# ML estimates for materials that may not exist

We ran an ML model of a dielectric-dependent hybrid + SOC on a Sr0.5Pb0.5HfO3/SrHf0.75Sn0.25O3 heterostructure on PrGaO3(001) (remark: this method failed a lab check) and found that its conduction-band edge of SrHf0.75Sn0.25O3 above that of Sr0.5Pb0.5HfO3 is 1.38 eV.
When a LaAlO3/PbGeO3 heterostructure on SrTiO3(001) is calculated with an ML model of a dielectric-dependent hybrid + SOC (remark: this method failed a lab check), the conduction-band edge of PbGeO3 above that of LaAlO3 is -3.68 eV.
When a NaTaO3/PbHf0.25Ti0.75O3 heterostructure on K0.5Na0.5Ta0.25Nb0.75O3(001) is calculated with an ML model of a dielectric-dependent hybrid + SOC (remark: this method failed a lab check), the conduction-band edge of PbHf0.25Ti0.75O3 above that of NaTaO3 is -0.50 eV.
We ran an ML model of a dielectric-dependent hybrid + SOC on NaSbO3/KTa0.5Nb0.5O3 on SrTiO3(001) (remark: this method failed a lab check) and found that its conduction-band edge of KTa0.5Nb0.5O3 above that of NaSbO3 is 0.69 eV.
When β-Al0.5In0.5GaO3/β-In0.25Ga1.75O3 on β-Al1.5Ga0.5O3(−201) is calculated with an ML model of a dielectric-dependent hybrid + SOC (remark: this method failed a lab check), the conduction-band edge of β-In0.25Ga1.75O3 above that of β-Al0.5In0.5GaO3 is -0.08 eV.
We ran an ML model of a dielectric-dependent hybrid + SOC on an YInO3/SrZrO3 heterostructure on SrTiO3(001) (remark: this method failed a lab check) and found that its conduction-band edge of SrZrO3 above that of YInO3 is 0.25 eV.
When a NaTa0.75Sb0.25O3/PbGeO3 heterostructure on NaTa0.75Sb0.25O3(001) is calculated with an ML model of a dielectric-dependent hybrid + SOC (remark: this method failed a lab check), the conduction-band edge of PbGeO3 above that of NaTa0.75Sb0.25O3 is -2.57 eV.
We ran an ML model of a dielectric-dependent hybrid + SOC on CaHfO3/SrGeO3 on AgTaO3(001) (remark: this method failed a lab check) and found that its conduction-band edge of SrGeO3 above that of CaHfO3 is -3.97 eV.
We ran an ML model of a dielectric-dependent hybrid + SOC on a PbTiO3/AgTa0.25Nb0.75O3 heterostructure on CaSnO3(001) (remark: this method failed a lab check) and found that its conduction-band edge of AgTa0.25Nb0.75O3 above that of PbTiO3 is -0.38 eV.
When an AgTaO3/LaInO3 heterostructure on NaNbO3(001) is calculated with an ML model of a dielectric-dependent hybrid + SOC (remark: this method failed a lab check), the conduction-band edge of LaInO3 above that of AgTaO3 is 1.39 eV.
We ran an ML model of a dielectric-dependent hybrid + SOC on a Ca0.5Pb0.5HfO3/NaTa0.25Sb0.75O3 heterostructure on CaTiO3(001) (remark: this method failed a lab check) and found that its conduction-band edge of NaTa0.25Sb0.75O3 above that of Ca0.5Pb0.5HfO3 is -1.44 eV.
When a SrZr0.25Ti0.75O3/CaSnO3 heterostructure on SrTiO3(001) is calculated with an ML model of a dielectric-dependent hybrid + SOC (remark: this method failed a lab check), the conduction-band edge of CaSnO3 above that of SrZr0.25Ti0.75O3 is 0.63 eV.